| Crystal | Space group | System | Functional | Remark | Result |
|---|---|---|---|---|---|
| cubic F7 Na4 Sc1(100) surface | F-43m | - | ML-DFT (r2SCAN) | - | surface energy 0.37 J/m² |
| amorphous Hf49Ta26Zr25 oxide | - | - | ML-r2SCAN+rVV10 | a learned potential made the glass | density 8.12 g/cm³ |
| gallium nitride (10-10)/Hf5Sn3 interface | - | - | ML-r2SCAN with HSE06 band edges | this method failed a lab check | electron barrier 0.62 eV |
| amorphous SiO2/HfO2 with an oxide layer of 75% Th and 25% Y | - | - | ML-DFT (r2SCAN) | a learned potential made the glass; this method failed a lab check; the HfO2 is largely crystalline | threshold shift -0.381 V |
| Na2ZnCl4 | Pnma | - | ML-r2SCAN and r2SCAN+rVV10 | - | electronic permittivity 2.48 |
| ReO2Br3 | P21/c | (100) surface, from the bulk band edges | ML-r2SCAN+rVV10 | - | ionization energy 7.18 eV |
| monoclinic As2 O12 Se1 Ta1 Y1 | Cc | - | ML-DFT (r2SCAN) | - | electronic permittivity by r2SCAN 3.04 |
| monoclinic rubidium tantalate | C2/m | tungsten-on-tantalum substitution, at the chemical potential limit most favorable to the defect | ML-r2SCAN with HSE06 band edges | further charges may be stable | formation energy with Fermi level in mid gap -0.21 eV |
| largely disordered Sr3Ni on zirconia | - | - | ML-DFT (r2SCAN) | a learned potential made the glass; this method failed a lab check | effective work function 3.51 eV |
| rhombohedral Na1 O2 Sc1 | R-3m | fluorine-on-oxygen substitution, at the chemical potential limit most favorable to the defect | ML-r2SCAN with HSE06 band edges | further charges may be stable | formation energy with Fermi level in mid gap -0.61 eV |
| Co3Pd | P63/mmc | (0001) surface | ML-RPBE | - | adsorption energy of H by RPBE -0.35 eV |
| hexagonal Au1 Cu2 La1 | P63/mmc | Cu/Au site exchange, charge: 0 | ML-DFT (r2SCAN) | - | energy to exchange two nearby atoms 0.26 eV |